Surrogate-model predictions

Calculations on gallium replacing an oxygen atom next to a Zn_In substitution in bixbyite In2O3 with ML-estimated HSE06 yield an energy released by the reaction Ga_O(+5) + Zn_In(-1) → Ga_O–Zn_In(+4) of 3.29 eV.

Calculations on the first-neighbour pair formed by a single Y atom replacing Ce and the Ni_Ce substitutional defect in ceria (CeO2) (Fm-3m) with ML-predicted HSE06 yield a binding energy of the complex formed via Ni_Ce(-1) + Y_Ce(-1) → Ni_Ce–Y_Ce(-2) of 0.18 eV.

Calculations on a nearest-neighbor pair of Ga substituting for Hf and Fe at a Zr site in HfZrO4 (Pc) (an ordered alloy) with surrogate HSE06 yield a charge-conserving binding energy for Fe_Zr(+1) + Ga_Hf(0) → Fe_Zr–Ga_Hf(+1) of 0.39 eV.

Calculations on a complex of tin substituting for gallium and a nitrogen interstitial in wurtzite GaN with ML-estimated HSE06 yield a binding energy associated with Sn_Ga(+1) + N_i(0) → Sn_Ga–N_i(+1) of -0.13 eV.

Calculations on Au substituting for Si in the first coordination shell of substitutional Sn on the Si site in silicon with estimated HSE06 yield an association energy for Au_Si(+1) + Sn_Si(0) → Au_Si–Sn_Si(+1) of 0.29 eV.

Calculations on the 1NN complex of the Ta-on-Zn substitution with the Be interstitial in zinc-blende ZnS (F-43m) with ML-predicted HSE06 yield a defect-pair binding energy for Ta_Zn(+1) + Be_i(0) → Ta_Zn–Be_i(+1) of 0.69 eV.

With estimated HSE06, we obtain for a complex of niobium substituting for zinc and a zinc vacancy in ZnTe (F-43m) a binding energy of the 0 complex of 0.46 eV.

Calculations on a Na atom at an interstitial site beside Ag on the Hf site in monoclinic HfO2 with estimated HSE06 yield a pair binding energy (Ag_Hf(-2) + Na_i(+1) → Ag_Hf–Na_i(-1)) of 1.25 eV.